BaHf0.25Zr0.75O3/BiScO3 on NaNbO3(001) by an ML model of a dielectric-dependent hybrid + spin-orbit coupling (remark: this method failed a lab check) -> valence band step from BiScO3 to BaHf0.25Zr0.75O3 -1.3 eV
La2Mg6BeCuP7 (P4/nmm) by ML-DFT-r2SCAN -> m_h 0.6 m0
Hf1 Pt4 Ta1 (No. 12) by ML-DFT-r2SCAN (remark: without LO-TO splitting) -> highest phonon wavenumber at q = 0 (without LO–TO splitting) 189 cm⁻¹
Ag1 O8 Sc1 W2 (No. 12), silver diffusing interstitially, ion charge: 1, path: the easiest by ML-r2SCAN on a learned potential's paths -> activation energy for migration 0.8 eV
NbMn2Ru2 (I4/mmm), (118) surface by ML-DFT-r2SCAN -> surface energy γ 2.4 J/m^2
ZrV6O8 (I-42m), (001) surface by ML-r2SCAN+U -> ionization energy 2.6 eV
CsKMgI4 (P21/m) by ML-r2SCAN+rVV10 -> predicted band gap 4.2 eV
H7 Na3 Os1 (No. 136) by ML-DFT-r2SCAN (remark: without LO-TO splitting) -> highest phonon wavenumber at q = 0 (without LO–TO splitting) 2127 cm⁻¹
melt-quenched amorphous 91.3ZnO–8.7In2O3 (mol%) by ML-r2SCAN+rVV10 (remark: a learned potential made the glass) -> ΔE_f -1.6 eV atom⁻¹
Sb1 Te4 Y5 (No. 87), (310) surface plane by ML-r2SCAN+rVV10 -> work function Φ 3.1 eV
ZnO(10−10)–CuZn(110) interface by ML-r2SCAN+rVV10 (remark: this method failed a lab check) -> work of separation 1.4 J/m^2
amorphous Hf38In31Si31 oxide by ML-DFT-r2SCAN (remark: a learned potential made the glass) -> static relative permittivity ε_r 12
CdCo electrode on a-SiO2 by ML-DFT-r2SCAN (remark: a learned potential made the glass) -> unrelaxed work of separation 0.1 J/m^2
Cu1 Fr3 O2 (No. 14), V_O^{0} defect, O-rich by ML-DFT-r2SCAN -> E_form 4.1 eV
P63/mmc SrAgP(10-12) on Imma Zn2SnO4(100) [spinel (110)], fit 2 by ML-r2SCAN+rVV10 with HSE06 band edges -> valence band step from Zn2SnO4 to SrAgP 2.9 eV
melt-quenched amorphous Ge20Ga16S64 by ML-r2SCAN+D3 (remark: a learned potential made the glass) -> predicted bandgap energy with band tails omitted 2.2 eV
Co1 Na2 P3 Se5 Si3 (No. 72) by ML-r2SCAN+rVV10 (remark: without LO-TO splitting) -> highest phonon wavenumber at q = 0 (without LO–TO splitting) 569 cm⁻¹
sodalite-type Mg4P6N12S, (310) surface plane, from the bulk band edges by ML-DFT-HSE06 -> ionization energy 7.1 eV
amorphous Si9Ge4Se87 by ML-r2SCAN+D3 (remark: a learned potential made the glass) -> formation energy E_f -0.1 eV atom⁻¹
Al4 In1 O15 Sc3 Ti1 Zn1 (No. 5) by ML-DFT-r2SCAN -> ε(0) 15
Hg1 In4 P4 S1 (No. 8), (010) surface plane by ML-r2SCAN+rVV10 -> ionization energy 5.6 eV
FrCl (Pm-3m) by ML-r2SCAN+rVV10 -> K_0 21 GPa
Se2 Ti1 (No. 164), (10-13) surface plane by ML-DFT-r2SCAN -> surface energy γ 0.3 J/m^2
Ir1 La3 O18 Zr6 (No. 143) by ML-DFT-r2SCAN -> predicted band gap 2.4 eV